Compound & Functional & Remark & Hole barrier from the first layer into the second [eV] \\
\hline
SiGe (50% Ge)/SiGe (6.25% Ge) heterojunction grown on Si0.71875Ge0.28125(001) & ML-HSE06+SOC & this method failed a lab check & 0.3 \\
InAs0.625P0.375/In0.875Ga0.125P on InP(001) & ML-HSE06+SOC & this method failed a lab check & 0.4 \\
In0.5625Ga0.4375As/GaP on In0.375Ga0.625P(001) & ML-HSE06+SOC & this method failed a lab check & 0.6 \\
In0.4375Ga0.5625P0.3125Sb0.6875/GaSb heterojunction grown on InAs(001) & ML-HSE06+SOC & this method failed a lab check & -0.2 \\
In0.5Ga0.5As0.3125P0.6875/AlAs heterojunction grown on GaAs(110) & ML-HSE06+SOC & this method failed a lab check & 0.3 \\
AlGaAs (6.25% Al)/AlPSb (37.5% Sb) heterojunction grown on GaAs(001) & ML-HSE06+SOC & this method failed a lab check & 0.0 \\
ZnSe/Hg0.5Zn0.5S0.875Se0.125 heterojunction grown on Ge(110) & ML-HSE06+SOC & this method failed a lab check & 0.1 \\
AlP/AlAsP (68.75% P) heterojunction grown on GaP(001) & ML-HSE06+SOC & this method failed a lab check & -0.3 \\
In0.1875Ga0.8125As0.5P0.5/SiSn (6.25% Sn) heterojunction grown on Ge(001) & ML-HSE06+SOC & this method failed a lab check & -0.2 \\
Cd0.25Mg0.75S0.3125Se0.6875/In0.5Al0.5As on InAs(001) & ML-HSE06+SOC & this method failed a lab check & -1.4 \\
GaAsSb (31.25% Sb)/In0.5625Al0.4375As0.5625P0.4375 heterojunction grown on InP(001) & ML-HSE06+SOC & this method failed a lab check & 0.7 \\
GaPSb (31.25% Sb)/InAlAs (6.25% In) heterojunction grown on InP(001) & ML-HSE06+SOC & this method failed a lab check & 0.7 \\